compound  space group  case  theory  E_ads of CH₃ (RPBE) [eV]
cubic UN₂  Fm-3m  (111) slab  ML-RPBE  0.42